Compound  Symmetry  System  Functional  Remark  Result
SmPt2Ge2  P4/nmm  (100) surface  ML-r²SCAN  -  surface energy 1.1 J/m^2
La4FeIr  Cmmm  -  ML-r²SCAN  -  Drude plasma frequency 2.7 eV
C-terminated Ti3AlC(001) (antiperovskite structure) with a Zn(0001) overlayer  -  -  ML-r2SCAN+rVV10  this method failed a lab check  interfacial cleavage energy 2.1 J/m^2
CuSCN (copper(I) thiocyanate)  R3m  F in an interstitial position (F_{i})  an ML model of the study of a defect (r2SCAN, against HSE06's band edges, with one trapped carrier's self-interaction removed)  further charges may be stable  mid-gap defect formation energy in the most favourable chemical-potential limit 0.4 eV
Ti3V8N12  P63/mmc  -  ML-r²SCAN  -  modulus of rigidity (G) 227 GPa
Mg4Zn7Al10  P-3  -  ML-r²SCAN  -  predicted E_g 0.0 eV
MgBeS2  Pmc21  (100) surface  ML-r²SCAN  -  surface energy 0.6 J/m^2
ScAgSn  Ima2  (121) surface  ML-r2SCAN+rVV10  -  surface energy 1.3 J/m^2
Hf (hafnium)  P63/mmc  dilute solid solution of scandium  ML-r²SCAN  -  enthalpy of solution from the pure element 0.0 eV
non-crystalline Ge0.35Sb0.25Te0.35Se0.05  -  -  ML-r2SCAN+rVV10  a learned potential made the glass  dens. 5.6 g/cm^3
V5Si3/ZnO(0001) contact  -  -  ML-r2SCAN with HSE06 band edges  this method failed a lab check  E_c − E_F at the interface -0.7 eV
Ga2O3(0001) (corundum structure) with a RuAl(110) overlayer  -  -  ML-r2SCAN+rVV10  this method failed a lab check  interfacial cleavage energy 1.5 J/m^2
Cu3Zn3AlSiTe8  P-4  -  ML-HSE06  -  predicted E_g 1.2 eV
ScGeNbO6  Pbca  (100) surface  ML-r2SCAN+rVV10  -  ionization energy 7.8 eV
Sr2In3PoSb2Te3Au  R3c  -  ML-r2SCAN+rVV10  -  formation energy per atom -0.7 eV/atom
In (indium)  I4/mmm  dilute solid solution of tellurium  ML-r²SCAN  -  enthalpy of solution from the pure element 0.0 eV